crystal  symmetry  theory  absorptive part of the interband relative permittivity at 1 eV
orthorhombic SrNiSi2  No. 63  ML-r2SCAN  18.5
Ni3Mg2B  C2/m  ML-r2SCAN  35.9
cubic PdPtAl3  No. 221  ML-r2SCAN  18.5
tetragonal Zr12Zn3Ca  No. 123  ML-r2SCAN  51.3
hexagonal CaRe9Ru50  No. 189  ML-r2SCAN  67
hexagonal SrIr3Al2  No. 191  ML-r2SCAN  37.8
La3Tl2Sn  P-3m1  ML-r2SCAN  44.1
trigonal Li6Y5MgScSn2  No. 157  ML-r2SCAN  30.8
rhombohedral Li6CuGa2  No. 166  ML-r2SCAN  19.2
orthorhombic Al4Au5  No. 71  ML-r2SCAN  46.9
rhombohedral Zr4Ta8P3C9  No. 160  ML-r2SCAN  41.9
tetragonal CMg4Pd2  No. 136  ML-r2SCAN  26.8
SiLa4Al  F-43m  ML-r2SCAN  48.8
cubic CrPdCuGa  No. 216  ML-r2SCAN  18.6
monoclinic Bi6As2TeS3  No. 12  ML-r2SCAN+rVV10  22.7
CaLaIr2Al  Imm2  ML-r2SCAN  28.3
monoclinic Y6Zn7Ga7Ir8  No. 15  ML-r2SCAN  35.9
hexagonal Sc2Rh12P7  No. 174  ML-r2SCAN  28.9
Ti8C3As2Ru3  P-3m1  ML-r2SCAN  39.5
RhCu4Zn5  P4/mmm  ML-r2SCAN  34.5
tetragonal Ga6Si3Ag7Pt2Au  No. 115  ML-r2SCAN  41.9
Mg4Rh2ZrAl  Pmmn  ML-r2SCAN  29.6
trigonal YPd2AgGa2  No. 164  ML-r2SCAN  29.7
PdGa8Al6  R-3  ML-r2SCAN  90
orthorhombic Ba2In5Ni  No. 55  ML-r2SCAN  43.5
tetragonal Ca2Ir3MnGe4  No. 115  ML-r2SCAN  40.7
Al2Co9Pt6N3  P-3m1  ML-r2SCAN  42.5
Y6Pd2Ga  Immm  ML-r2SCAN  37.6
Mg4NiAu2  R-3m  ML-r2SCAN  39.5
trigonal Fe5S6  No. 163  ML-r2SCAN  21.7
tetragonal ScSr2Al3  No. 123  ML-r2SCAN  18.0
PtSnBi2  P4/nmm  ML-r2SCAN+rVV10  43.0